Estimated by a model fitted to DFT

The Mg_Hf-Re_Zr complex in Hf0.5Zr0.5O2 in hafnia's polar orthorhombic form, with Hf and Zr in alternate (001) planes was studied in ML-predicted HSE06, where its binding energy associated with Mg_Hf(-2) + Re_Zr(+3) → Mg_Hf–Re_Zr(+1) equals 1.23 eV.
A complex of B on the Si site and a N_i interstitial in diamond cubic Si (Fd-3m) was studied in ML-predicted HSE06, where its binding energy (positive if they attract) (B_Si(-1) + N_i(+1) → B_Si–N_i(0)) equals 1.24 eV.
Mg on Ge's site next to interstitial H in tetragonal GeO2 was studied in ML-estimated HSE06, where its neutral-state association energy equals 3.94 eV.
Within surrogate HSE06, the S_C-Cu_i complex in C (Fd-3m) is found to have a binding energy (positive if they attract) (S_C(+2) + Cu_i(+1) → S_C–Cu_i(+3)) of -2.4 eV.
Within ML-estimated HSE06, Sn on Ga's site next to interstitial N in wurtzite GaN (P63mc) is found to have a reaction energy gain for Sn_Ga(+1) + N_i(-1) → Sn_Ga–N_i(0) of 0.68 eV.
An interstitial H atom as a nearest neighbour of Hf on the O sublattice in monoclinic HfO2 was studied in ML-estimated HSE06, where its defect-pair binding energy for Hf_O(+6) + H_i(+1) → Hf_O–H_i(+7) equals -1.03 eV.
Mo on Ga's site next to interstitial H in CuAu-I ordered InGaAs2 (P-4m2) (an ordered alloy) was studied in estimated HSE06, where its binding energy (Fermi level at the valence band's top) equals -0.15 eV.
Within surrogate HSE06, F on the O sublattice and an interstitial Ga atom on neighbouring sites in β-Ga2O3 (C2/m) is found to have a neutral binding energy of 0.32 eV.
Within ML-HSE06, substitutional Hf on the Mo site and one H atom in an interstitial position side by side in 2H-MoS2 is found to have a binding energy (positive if they attract) (between neutral defects) of 1.56 eV.
Re on the C site next to a Cu atom at an interstitial site in 4H-SiC was studied in ML-HSE06, where its binding energy (positive if they attract) (Re_C(0) + Cu_i(-1) → Re_C–Cu_i(-1)) equals 1.29 eV.
A nearest-neighbor pair of an extra, interstitial N atom and a Co_i interstitial in c-In2O3 was studied in ML-predicted HSE06, where its energy lowering upon pairing, Co_i(+2) + N_i(+2) → Co_i–N_i(+4) equals -1.17 eV.
A complex of the Si monovacancy and the N-on-O substitution at nearest-neighbour separation in α-quartz SiO2 was studied in ML-HSE06, where its charge-neutral pair binding energy equals 3.3 eV.